Machine-learning estimates, not calculations

## Lu(10-10) on ZrTe3(001)
estimated r²SCAN+rVV10 results
work of separation: 2.2 J/m²

## La(001)–TaN-ended tungsten carbide-type TaN(10−11) interface
estimated r²SCAN+rVV10 results
remark: this method has passed no lab check, and failed one on pairs that react
work of separation: 3.01 J/m²

## Ta(100) on K2O(111)
estimated r²SCAN+rVV10 results
remark: this method failed a lab check: work of separation
work of separation: 0.49 J/m²

## Tc(10-10) on cubic ZnS(100)
estimated r²SCAN+rVV10 results
remark: this method failed a lab check: work of separation
work of separation: 2.5 J/m²

## Ti(10-11) on K3Sb(0001)
estimated r²SCAN+rVV10 results
remark: this method failed a lab check: work of separation
work of separation: 0.9 J/m²

## Pm-3m NbIr3(100) on I4/mcm Hf2Si(211)
estimated r²SCAN+rVV10 results
work of separation: 5.68 J/m²

## Ti2AlN(0001) on MoGe2(101)
estimated r²SCAN+rVV10 results
work of separation: 4.49 J/m²

## Cu(100) on MgIn2S4(100)
estimated r²SCAN+rVV10 results
remark: this method failed a lab check: work of separation
work of separation: 1.43 J/m²

## LiTl(110) on AcH2(111)
estimated r²SCAN+rVV10 results
work of separation: 0.96 J/m²

## Zr(10-11) on NiSb(0001)
estimated r²SCAN+rVV10 results
work of separation: 3.97 J/m²

## P63/mmc MoTe2(0001) on R-3m RbHoS2(0001)
estimated r²SCAN+rVV10 results
work of separation: 0.21 J/m²

## LaGaO3(110) on ZnF2(101)
estimated r²SCAN+rVV10 results
work of separation: 1.35 J/m²

## CdZnTe2(100) [zincblende (110)] on MgF2(110)
estimated r²SCAN+rVV10 results
work of separation: 0.52 J/m²

## Tm(0001) on monoclinic MoO2(010)
estimated r²SCAN+rVV10 results
work of separation: 3.92 J/m²

## Gd2BiO2(001) on Cu3VS4(100)
estimated r²SCAN+rVV10 results
remark: this method failed a lab check: work of separation
work of separation: 2.63 J/m²

## RuS2(100) on B6O(10-11)
estimated r²SCAN+rVV10 results
work of separation: 1.95 J/m²

## Hf5Al3N(10-11) on RbYS2(10-14)
estimated r²SCAN+rVV10 results
remark: this method failed a lab check: work of separation
work of separation: 1.23 J/m²

## Cmcm Hf3AlN(010) on Fddd TiSi2(010)
estimated r²SCAN+rVV10 results
work of separation: 3.79 J/m²

## I4/mcm Pt3Ge(101) on P63/mmc Ti2AlC(0001)
estimated r²SCAN+rVV10 results
work of separation: 5.19 J/m²

## R-3m Y2C(0001) on P42/mnm MgF2(101)
estimated r²SCAN+rVV10 results
remark: this method failed a lab check: work of separation
work of separation: 1.01 J/m²

## Cmce KO(010) on F-43m BP(100)
estimated r²SCAN+rVV10 results
work of separation: 3.31 J/m²

## LuS(100) on FeSi(100)
estimated r²SCAN+rVV10 results
remark: this method failed a lab check: work of separation
work of separation: 2.53 J/m²

## CsAu(110) on AlInAs2(001) [zincblende (100)]
estimated r²SCAN+rVV10 results
work of separation: 0.74 J/m²

## bcc W(110) on Tc(10-11)
estimated r²SCAN+rVV10 results
work of separation: 5.96 J/m²

## TiGa3(101) on Cu2HgSiTe4(110)
estimated r²SCAN+rVV10 results
remark: this method failed a lab check: work of separation
work of separation: 1.42 J/m²

## ErMg(111) on LaSn3(111)
estimated r²SCAN+rVV10 results
work of separation: 2 J/m²

## AuSn(0001) on V2GaC(0001)
estimated r²SCAN+rVV10 results
work of separation: 3.33 J/m²

## MoP2(021) on CoPt(001)
estimated r²SCAN+rVV10 results
work of separation: 3.69 J/m²

## P6/mmm MgB2(10-11) on R-3m LiPb(11-20)
estimated r²SCAN+rVV10 results
work of separation: 1.3 J/m²

## BaMoO3(110) on Fe3O4(110)
estimated r²SCAN+rVV10 results
work of separation: 2.88 J/m²

## KCl(110) on Sr3V2O8(01-12)
estimated r²SCAN+rVV10 results
work of separation: 0.46 J/m²

## Pnma IrSi(010) on F-43m AlSb(110)
estimated r²SCAN+rVV10 results
remark: this method failed a lab check: work of separation
work of separation: 1.98 J/m²